crystal	theory	interface energy [J m-2]
AlGaN<sub>2</sub> (0001)/YAs interface	ML-r2SCAN	1.37
CdTe (110)/TaRu interface	ML-r2SCAN	0.71
diamond (100)/RhGe interface	ML-r2SCAN	4.25
InAlAs<sub>2</sub> (001)/VSi<sub>2</sub> interface	ML-r2SCAN	1.68
3C-SiC (110)/ZrAl<sub>3</sub> interface	ML-r2SCAN	2.39
TiAl3 on Ge(110)	ML-r2SCAN	1.01
4H-SiC (000-1)/Mo<sub>3</sub>Os interface	ML-r2SCAN	1.80
AlN (0001)/Ba interface	ML-r2SCAN	1.52
CdSe (0001)/VPd<sub>2</sub> interface	ML-r2SCAN	0.62
CdZnTe<sub>2</sub> (110)/Zr<sub>3</sub>Cu<sub>4</sub>Si<sub>2</sub> interface	ML-r2SCAN	0.67
Ga<sub>2</sub>AsSb (001)/TaTe<sub>2</sub> interface	ML-r2SCAN	0.63
diamond (100)/ZrRh<sub>3</sub> interface	ML-r2SCAN	3.87
N-terminated diamond (100)/Pt<sub>2</sub>Sn<sub>3</sub> interface	ML-r2SCAN	3.88
HfSi on BP(110)	ML-r2SCAN	1.53
PdSn on CdS(0001)	ML-r2SCAN	0.83
N-terminated diamond (100)/MoSi<sub>2</sub> interface	ML-r2SCAN	3.78